At the ML-r2SCAN+rVV10 level, a hexagonal Ti(0001)/rhombohedral InGaZnO$_{4}$(11$\bar{2}$0) junction (remark: this method failed a lab check) shows an ideal work of separation of 4.1 J/m².
At the ML-DFT-r2SCAN level, Hf$_{5}$Sn$_{3}$/SiGe(100) shows an interface energy per unit area of 0.3 J/m².
According to ML-DFT-r2SCAN, Si2O3Se (C2) has a hole effective mass m$_{p}$* of 2.6 m₀.
According to an ML model of a dielectric-dependent hybrid+SOC, Ba0.5Ca0.5TiO3/KSbO3 on BaSnO3(001) (remark: this method failed a lab check) has a valence-band offset (first layer minus the second layer) of 0.4 eV.
According to ML-DFT-r2SCAN, La$_{2}$MnZnIrAu$_{12}$ (P$\bar{1}$) has an estimated bandgap of 0.0 eV.
At the ML model of the study of adsorption in HSE06 (starting from r2SCAN+rVV10's structures) level, the (01$\bar{1}$2) surface plane of CuTlO$_{2}$ (R$\bar{3}$m) shows an E$_{ad}$ of H using HSE06 of -0.9 eV.
According to ML-DFT-HSE06, Cs2Be3S4 (Imm2) has a ΔH$_{f}$ of -1.2 eV per atom.
According to ML-DFT-r2SCAN, the (0001) surface plane of Hf$_{3}$NbC$_{2}$Ge$_{2}$ (R$\bar{3}$m) has a surface energy γ of 2.1 J/m².
At the ML model of the study of a defect (r2SCAN+rVV10, against HSE06's band edges) level, the hydrogen interstitial (H$_{i}$) in Zn$_{2}$In$_{2}$Te$_{5}$ (C2) (remark: further charges may be stable) shows a defect formation enthalpy at mid-gap E$_{F}$ under the growth conditions most favourable to the defect of 1.7 eV.
At the ML-DFT-r2SCAN level, a single gallium impurity atom in Sr (P6$_{3}$/mmc) shows a ΔH$_{sol}$ (elemental solute reference) of -0.2 eV.
At the ML-DFT-r2SCAN level, Mn$_{10}$Fe$_{3}$S$_{13}$ (I2$_{1}$2$_{1}$2$_{1}$) shows an estimated bandgap of 0.3 eV.
At the ML-r2SCAN with hybrid band edges level, the Zr$_{0.8}$Mg$_{0.2}$O$_{1.54}$P$_{0.17}$/GaN interface (remark: a learned potential made the glass; this method failed a lab check) shows a conduction band offset (insulator relative to the semiconductor) of 1.5 eV.
At the ML-r2SCAN+rVV10 level, amorphous Si74Ni26 oxynitride with 38% N (remark: a learned potential made the glass) shows an E of 126 GPa.
At the ML-r2SCAN+rVV10 level, a Ca$_{2}$N contact to MoSSe monolayer (S side down) shows an unrelaxed interfacial cleavage energy of 1.8 J/m².
At the ML-DFT-r2SCAN level, the ZrO$_{2}$/IrPd interface, interfacial oxygen 7 nm⁻² (remark: a learned potential made the glass; this method failed a lab check) shows a Φ$_{m}$,eff of 5.9 eV.
According to ML-DFT-r2SCAN, the (001) surface plane of Y$_{2}$S (P4/nmm) has a work function of 2.9 eV.
According to an ML model of a dielectric-dependent hybrid+SOC, the K$_{0.5}$Na$_{0.5}$Ta$_{0.25}$Nb$_{0.75}$O$_{3}$/KNbO$_{3}$ interface, coherently strained to (001)-oriented KTaO$_{3}$ (remark: this method failed a lab check) has a valence-band offset (first layer minus the second layer) of 0.0 eV.
At the ML-r2SCAN+D3 level, amorphous Si37Ge3S42Se18 (remark: a learned potential made the glass) shows a form. energy of -0.5 eV per atom.
At the ML-DFT-r2SCAN level, the (211) surface plane of MnNi$_{8}$ (I4/mmm) shows a work function of 4.5 eV.
At the ML-r2SCAN and r2SCAN+rVV10 level, BaCa$_{2}$As$_{2}$ (P$\bar{3}$m1) shows a high-frequency relative permittivity of 6.5.
According to ML-DFT-r2SCAN, CsGeTe$_{2}$ (P4$_{2}$/nmc) has a rigidity modulus of 6 GPa.
According to ML-r2SCAN on a learned potential's paths, nitrogen vacancy diffusion in Pr$_{2}$WN$_{4}$ (Fddd) (ion charge: -3, path: the easiest) has a migration energy of 1.5 eV.
According to ML-DFT-r2SCAN, the (001) surface plane of Sc$_{2}$WC$_{2}$ (P4$_{2}$/mnm) has an E$_{ad}$ of H using r²SCAN of -1.1 eV.
According to ML-r2SCAN+rVV10, HUO$_{2}$(BO$_{3}$) (P2$_{1}$/c) has an estimated bandgap of 2.4 eV.